Machine-learning estimates, not calculations

When a film of Cu(100) (Fm-3m) on ErSb(100) (Fm-3m) is calculated with ML-r²SCAN+rVV10, the ideal work of separation (W_sep) is 1.91 J/m². We ran ML-r²SCAN+rVV10 on a film of Nb21S8(110) (I4/m) on AuZn(100) (Pm-3m) and found that its ideal work of separation (W_sep) is 3.7 J/m². When a film of PbSe(100) (Fm-3m) on KBr(100) (Fm-3m) is calculated with ML-r²SCAN+rVV10, the ideal work of separation (W_sep) is 0.23 J/m². When a film of NiSb(0001) (P6_3/mmc) on ScVO4(100) (I4_1/amd) is calculated with ML-r²SCAN+rVV10 (remark: this method failed a lab check: work of separation), the ideal work of separation (W_sep) is 1.39 J/m².